Estimates for ideal, clean interfaces

- P-3m1 Ti2O(0001) on Pnma SrCO3(001): ML-predicted r²SCAN+rVV10 (remark: this method failed a lab check: work of separation) work of separation (WoS) 1 J m⁻²
- R-3m PtCoO2(11-20) grown on I4/mmm Na2HgO2(001): ML-predicted r²SCAN+rVV10 (remark: this method failed a lab check: work of separation) work of separation (WoS) 0.9 J m⁻²
- Pnnm FeSe2(010) grown on P63mc MgTe(10-10): ML-predicted r²SCAN+rVV10 work of separation (WoS) 0.7 J m⁻²
- I-4 Ni3P(110) grown on Fm-3m PbSe(100): ML-predicted r²SCAN+rVV10 (remark: this method failed a lab check: work of separation) work of separation (WoS) 1.2 J m⁻²